These calculated values have been blurred a little, so none is exact

crystal & symmetry & case & functional & remark & result \\
\hline
monoclinic ZrO2 & P21/c & Nb on Zr's site next to interstitial H & approximate HSE06 & - & binding energy at E_F = the host's own trapped hole's level 0.26 eV \\
monoclinic HfO2 & - & tantalum substituting for hafnium beside lanthanum substituting for hafnium & approximate HSE06 & - & energy of the 0/-1 transition above the valence band top 4.58 eV \\
c-Si & - & nearest-neighbour pair of the P_Si substitutional defect and S substituting for Si & approximate HSE06 & - & binding energy at E_F = the valence band's top -0.13 eV \\
α-Al2O3 & R-3c & nearest-neighbour pair of the Ge_Al substitutional defect and one Ge atom in place of a host Al atom & approximate HSE06 & - & transition level for 0/-2 relative to the VBM 5.85 eV \\
3C-SiC & F-43m & complex of the C vacancy and a missing C atom & approximate HSE06 & - & association energy for v_C(+2) + v_C(+2) → v_C–v_C(+4) -1.05 eV \\
Hf0.5Zr0.5O2 in hafnia's polar orthorhombic form, with Hf and Zr in alternate (001) planes & - & nearest-neighbour pair of the Sr-on-Hf substitution and substitutional Y on the Zr site & approximate HSE06 & the host may rearrange around Sr_Hf–Y_Zr(+1); the host may rearrange around Sr_Hf–Y_Zr(0) & position of the +1/0 level above the VBM 0.02 eV \\
SiO2 & P3221 & S_i carrying total charge 0, α-quartz & approximate HSE06 & - & migration barrier (along [0 0 1]) 1.52 eV \\
wurtzite GaN & - & nearest-neighbour configuration of a single Fe atom replacing Ga and a vacant Ga site & approximate HSE06 & - & -2/-3 ionization level above the VBM 2.25 eV \\